monoclinic KNaMgSnSe$_{4}$ (C2/c) by ML-r2SCAN+rVV10 => ε(0) 9.7
Nb2NiRh (I4/mmm) by ML-r2SCAN meta-GGA => intrinsic resistivity at 300 K 15.1 uOhm cm
monoclinic MgSiO$_{3}$ (magnesium metasilicate) (C2/c), $\mathrm{Si_{i}}$ defect by ML-HSE06 hybrid DFT (remark: further charges may be stable) => ε(0/−1) − E$_{v}$ 5.37 eV
ML SnS$_{2}$ contacted by Rh(110) by ML-r2SCAN+rVV10 => work of adhesion W$_{adh}$ for rigid separation 5.01 J/m^2